Approximate values from a learned model for materials that may not exist (not first-principles results).

orthorhombic Ag3 Pd1 Sr4 (Pmm2) by ML-r2SCAN => elastic constant (C33) 50 GPa